Values estimated by a neural network for real and hypothetical materials (not calculations).

## N1 Si2 Y3 in Pmmn, No. 59
ML-DFT (r2SCAN) results
ρ(300 K): 67 uOhm cm

## Ag4 Ga5 In2 in Immm, No. 71
ML-DFT (r2SCAN) results
ρ(300 K): 22 uOhm cm

## Ag7 Sn1 in Fm-3m, No. 225
ML-DFT (r2SCAN) results
ρ(300 K): 7 uOhm cm

## Ba4 Ge5 Zn3 in I-4m2, No. 119
ML-DFT (PBEsol) results
ρ(300 K): 94 uOhm cm